At the ML-PBEsol level, the tetragonal Ti₅Ru₄Ga(0 0 1) surface (P4/mmm) shows a surface energy of 2.20 J/m2.
According to ML-r2SCAN, the orthorhombic Mg₂ZrS₄(0 1 0) surface (Cmmm) has a surface energy of 0.41 J/m2.
According to ML-r2SCAN, the trigonal GeBi₄Te₇(101̄4) surface (P3̄m1) has a surface energy of 0.30 J/m2.
At the ML-r2SCAN level, the tetragonal Si₂BGe(1 0 1) surface (I4̄2d) shows a surface energy of 1.25 J/m2.